Approximate values from a learned model for known or invented materials (not simulated directly):

We ran ML-HSE06 on the Zr_Ga defect in tetragonal Ga2GeSe [#122] (remark: further charges may be stable) and found that its transition level above valence band (+1/0) is 1.00 eV.
When the S_P defect in tetragonal HgP2 [#98] is calculated with ML-HSE06 (remark: further charges may be stable), the transition level above valence band (+1/0) is 0.84 eV.
We ran ML-HSE06 on the V_O defect in tetragonal RhAsO4 [#109] (remark: further charges may be stable) and found that its transition level above valence band (+1/0) is 0.81 eV.
When the V_S defect in orthorhombic CsAuS [#63] is calculated with ML-DD-RSH-CAM (remark: further charges may be stable), the transition level above valence band (+1/0) is 0.56 eV.
We ran ML-HSE06 on F on Na's site in NaBiHgF6 [P3] (remark: further charges may be stable) and found that its transition level above valence band (+1/0) is 0.80 eV.
When the Te_Ga defect in tetragonal CsGaTe2 [#122] is calculated with ML-r2SCAN+rVV10 with HSE06 band edges (remark: further charges may be stable), the transition level above valence band (+1/0) is 0.70 eV.
When a Sm substitutional on Cu in CuInSe2 [#122] is calculated with ML-HSE06 (remark: further charges may be stable; 4f levels left out), the transition level above valence band (+1/0) is 0.80 eV.
When the Au_Sb defect in cubic K3Sb [#225] is calculated with ML-HSE06 (remark: further charges may be stable), the transition level above valence band (+1/0) is 0.57 eV.
When a vanadium-for-Mg substitution in monoclinic Mg3ZnO4 [#8] is calculated with ML-r2SCAN with HSE06 band edges (remark: further charges may be stable), the transition level above valence band (+1/0) is 3.90 eV.
We ran ML-r2SCAN with HSE06 band edges on the V_S defect in tetragonal Li8N2S [#109] (remark: further charges may be stable) and found that its transition level above valence band (+1/0) is 1.60 eV.
We ran ML-r2SCAN+rVV10 with HSE06 band edges on the Al_Zn defect in tetragonal Zn2TePo [#115] (remark: further charges may be stable) and found that its transition level above valence band (+1/0) is 1.32 eV.
When the Ga_Si defect in cubic Na2MgSi [#215] is calculated with ML-r2SCAN with HSE06 band edges (remark: further charges may be stable), the transition level above valence band (+1/0) is 0.13 eV.